Calculated results with some random noise added

alpha-Al2O3 (space group R-3c), 1NN complex of the Y_Al substitutional defect with an extra O atom between lattice sites by approximate HSE06 => binding energy evaluated at mid-gap 0.84 eV
crystalline InGaZnO4, with Ga and Zn ordered in rows, Al substituting for Ga as a nearest neighbour of interstitial O by approximate HSE06 => complex binding energy with E_F at the valence band's top 0.43 eV
monoclinic HfO2, interstitial O paired with interstitial O by approximate HSE06 (remark: O_i–O_i(-4) may not be converged) => binding energy (positive if they attract) (O_i(-2) + O_i(-2) → O_i–O_i(-4)) -0.33 eV
wurtzite GaN (space group P63mc), nearest-neighbour configuration of substitutional Si on the Ga site and substitutional B on the Ga site by approximate HSE06 => binding energy (positive if they attract) (B_Ga(0) + Si_Ga(+1) → B_Ga–Si_Ga(+1)) -0.15 eV
monoclinic ZrO2 (space group P21/c), Mg substituting for Zr paired with a single Ca atom replacing Zr at nearest-neighbour distance by approximate HSE06 (remark: the host may rearrange around Ca_Zr–Mg_Zr(0); the host may rearrange around Ca_Zr–Mg_Zr(-1)) => 0/-1 transition level relative to the CBM (downward) 4.75 eV
Hf0.5Zr0.5O2 in hafnia's polar orthorhombic form, with Hf and Zr in alternate (001) planes, Mg on Hf's site next to N on O's site by approximate HSE06 => binding energy (attraction positive) for Mg_Hf(-2) + N_O(+4) → Mg_Hf–N_O(+2) 3.54 eV
β-Ga2O3, first-neighbour pair formed by F substituting for O and Sn substituting for Ga by approximate HSE06 => binding energy associated with F_O(+1) + Sn_Ga(+1) + 2 e⁻ → F_O–Sn_Ga(0) 0.4 eV
SiC (space group F-43m), interstitial La diffusion, 3C, charge +3 by approximate r2SCAN => migration barrier (in all three dimensions) 3.07 eV
GeO2 (space group P3121), interstitial sulfur diffusion, α-quartz, charge +2 by approximate r2SCAN => kinetic barrier to long-range diffusion (in all three dimensions) 1.41 eV
diamond cubic Si (space group Fd-3m), interstitial C by approximate HSE06 => ε(+1/0) measured down from the conduction band edge 1.32 eV